Task: estimate the ML-r²SCAN+rVV10 result for AsPW4Se11 (No. 173).
Answer: energy of formation -0.43 eV/atom

Q: What does ML-r²SCAN+U give for Fr3PbZn2F9 (No. 164)?
A: The mean electron mass is 0.63 m_e.

Q: What does ML-r²SCAN+rVV10 give for melt-quenched amorphous La15.2Al12.1Hf10.6O62.1 (remark: a learned potential made the glass)?
A: The density is 6.35 g/cm³.

Task: estimate the ML-r²SCAN result for ZnWSiN4 (No. 24) (at a temperature of 300 K).
Answer: isotopically pure lattice thermal conductivity 25.5 W/(m K)

Task: estimate the ML-r²SCAN+U+rVV10 result for ReMo3Br4Cl3F9 (No. 2).
Answer: hole mass 6.1 m_e

Task: estimate the ML-r²SCAN+U and HSE06 result for FeAlB2As4O16 (I-4).
Answer: static permittivity 5.42

Task: estimate the ML-r²SCAN result for RbGd6Co6Si5Pd3 (No. 160).
Answer: energy of formation -0.58 eV/atom

Q: What does ML-r²SCAN give for the Zr impurity in Ru at T = 650 K?
A: The free energy of segregation to grain boundaries is -0.63 eV.

Task: estimate the ML model of the study of a defect (r²SCAN, against HSE06's band edges) result for the hydrogen interstitial (H_i) in LuNbO4 (No. 15) (remark: further charges may be stable).
Answer: defect's formation energy in mid-gap, under the growth that favours it 0.77 eV

Task: estimate the ML-r²SCAN result for ScTlS2 (No. 194).
Answer: bulk modulus 56 GPa

Q: What does an ML model of a dielectric-dependent hybrid + spin-orbit coupling give for AgNbO3/BaTi0.25Ge0.75O3 on LSAT(001) (remark: this method failed a lab check)?
A: The electron barrier from the first layer into the second is 0.64 eV.

Q: What does ML-r²SCAN with HSE06 band edges give for AlGaSb2(001) with a Hf2Ga3 overlayer (remark: this method failed a lab check)?
A: The electron barrier is 0.51 eV.

Q: What does ML-r²SCAN give for Ag4Se (Pmn21)?
A: The shear modulus is 18.0 GPa.

Task: estimate the ML-r²SCAN+rVV10 result for 1L-ZrSe2/W(110).
Answer: unrelaxed work of separation 1.82 J/m²

Q: What does ML-r²SCAN+rVV10 give for monolayer BiOCl on ZrSiSe?
A: The unrelaxed work of separation is 0.22 J/m².

Task: estimate the ML-r²SCAN result for Ag and Rh on each other's sites in SiAg2Rh2Se4O2 (R-3m) (charge: 0).
Answer: energy to exchange two nearby atoms 2.12 eV